an ML model of a dielectric-dependent hybrid+SOC predicts that β-In0.25Ga1.75O3/β-Al0.25In0.5Ga1.25O3 on β-Al0.5Ga1.5O3(−201) (remark: this method failed a lab check) has a conduction band offset E<sub>c</sub>(second layer) − E<sub>c</sub>(first layer) of 0.0 eV.

an ML model of a dielectric-dependent hybrid+SOC gives Ca0.5Pb0.5Zr0.25Hf0.75O3/SrZrO3 on LaScO3(001) (remark: this method failed a lab check) a conduction band offset E<sub>c</sub>(second layer) − E<sub>c</sub>(first layer) of 0.0 eV.

an ML model of a dielectric-dependent hybrid+SOC gives β-Ga2O3/β-Al1.25Ga0.75O3 on β-Ga2O3(−201) (remark: this method failed a lab check) a conduction band offset E<sub>c</sub>(second layer) − E<sub>c</sub>(first layer) of 1.0 eV.

an ML model of a dielectric-dependent hybrid+SOC predicts that the La<sub>x</sub>Y<sub>1−x</sub>ScO<sub>3</sub> (x = 0.5)/KNbO<sub>3</sub> interface on Sr<sub>0.5</sub>Ca<sub>0.5</sub>TiO<sub>3</sub>(001) (remark: this method failed a lab check) has a conduction band offset E<sub>c</sub>(second layer) − E<sub>c</sub>(first layer) of -3.5 eV.

an ML model of a dielectric-dependent hybrid+SOC predicts that the BiYO<sub>3</sub>/BiGa<sub>x</sub>Y<sub>1−x</sub>O<sub>3</sub> (x = 0.5) interface on KNbO<sub>3</sub>(001) (remark: this method failed a lab check) has a conduction band offset E<sub>c</sub>(second layer) − E<sub>c</sub>(first layer) of -0.3 eV.

an ML model of a dielectric-dependent hybrid+SOC predicts that BaSnO3/KTa0.5Nb0.5O3 on K0.5Ag0.5NbO3(001) (remark: this method failed a lab check) has a conduction band offset E<sub>c</sub>(second layer) − E<sub>c</sub>(first layer) of 0.0 eV.

an ML model of a dielectric-dependent hybrid+SOC predicts that the Sr<sub>0.5</sub>Pb<sub>0.5</sub>Zr<sub>0.75</sub>Hf<sub>0.25</sub>O<sub>3</sub>/KTa<sub>x</sub>Sb<sub>1−x</sub>O<sub>3</sub> (x = 0.5) interface on K<sub>0.5</sub>Ag<sub>0.5</sub>NbO<sub>3</sub>(001) (remark: this method failed a lab check) has a conduction band offset E<sub>c</sub>(second layer) − E<sub>c</sub>(first layer) of -0.3 eV.

an ML model of a dielectric-dependent hybrid+SOC gives the β-Al<sub>1.25</sub>In<sub>0.25</sub>Ga<sub>0.5</sub>O<sub>3</sub>/β-(Al<sub>x</sub>Ga<sub>1−x</sub>)<sub>2</sub>O<sub>3</sub> (x = 0.375) interface on β-AlGaO<sub>3</sub>(010) (remark: this method failed a lab check) a conduction band offset E<sub>c</sub>(second layer) − E<sub>c</sub>(first layer) of 0.1 eV.